Fe₂BiGa(101̄0) (P6₃/mmc, hexagonal) by ML-r2SCAN+rVV10 → WF 4.38 eV